Output of a DFT surrogate for possibly hypothetical materials:

When a neutral vacant S site in trigonal ordered Na<sub>0.5</sub>Li<sub>1.5</sub>S (space group #164) (S-rich regime) is calculated with ML-r2SCAN+rVV10, the defect formation energy is 5.20 eV.